Approximate values from a learned model for known or invented materials.

Task: estimate the ML-r2SCAN+rVV10 result for an Al(001) coating on BaF2(110) (remark: this method failed a lab check).
Answer: separation work 0.45 J/m2

Task: estimate the ML-r2SCAN+rVV10 result for a Pb(111) coating on PtCoO2(11−20) (remark: this method failed a lab check).
Answer: separation work 1.53 J/m2

Task: estimate the ML-r2SCAN+rVV10 result for a Ta(110) coating on corundum-type Ga2O3(0001) (remark: this method failed a lab check).
Answer: separation work 2.29 J/m2

Task: estimate the ML-r2SCAN+rVV10 result for a RuAl(110) coating on ZnF2(110) (remark: this method failed a lab check).
Answer: separation work 0.82 J/m2

Q: What does ML-r2SCAN+rVV10 give for RuAl(110) on TiC(110) (rock salt structure) (remark: this method failed a lab check)?
A: The separation work is 4.65 J/m2.

Task: estimate the ML-r2SCAN+rVV10 result for CuZn(110) on C-ended W2C(110) (ζ-Fe2N structure) (remark: this method failed a lab check).
Answer: separation work 2.49 J/m2

Task: estimate the ML-r2SCAN+rVV10 result for a Sb(0001) coating on CaF2(110) (remark: this method failed a lab check).
Answer: separation work 0.24 J/m2

Q: What does ML-r2SCAN+rVV10 give for a Sc(0001) coating on MgAl2O4(001) (remark: this method failed a lab check)?
A: The separation work is 1.33 J/m2.

Q: What does ML-r2SCAN+rVV10 give for an In(101) coating on TaC(110) (remark: this method failed a lab check)?
A: The separation work is 2.56 J/m2.

Q: What does ML-r2SCAN+rVV10 give for a Pt(111) coating on MgO(110) (remark: this method failed a lab check)?
A: The separation work is 2.04 J/m2.

Task: estimate the ML-r2SCAN+rVV10 result for a Tl(0001) coating on MgF2(100) (remark: this method failed a lab check).
Answer: separation work 0.22 J/m2

Q: What does ML-r2SCAN+rVV10 give for a V(110) coating on α-cristobalite-type SiO2(111) (remark: this method failed a lab check)?
A: The separation work is 1.79 J/m2.

Task: estimate the ML-r2SCAN+rVV10 result for a Mo(110) coating on BP(110) (remark: this method failed a lab check).
Answer: separation work 3.62 J/m2

Q: What does ML-r2SCAN+rVV10 give for an Y(0001) coating on SrF2(111) (remark: this method failed a lab check)?
A: The separation work is 0.71 J/m2.

Q: What does ML-r2SCAN+rVV10 give for a Re(0001) coating on 4H-type SiC(11−20) (remark: this method failed a lab check)?
A: The separation work is 3.57 J/m2.

Q: What does ML-r2SCAN+rVV10 give for a Ti(0001) coating on Ta3N5(011) (remark: this method failed a lab check)?
A: The separation work is 3.73 J/m2.